Mg2TiIr2 (space group P-3m1); ML-r2SCAN; heat of formation: -0.59 eV per atom
PtCo6Al3(10-2) (space group P21/m); ML-r2SCAN; adsorption energy E_ads of N at the r2SCAN level: -0.66 eV
SrNb2O6 (space group C2221), neutral V_O, O-rich limit; ML-LDA; energy of formation: 5.66 eV
GeSe (space group C2/m); ML-r²SCAN+rVV10; effective mass of holes: 0.41 m0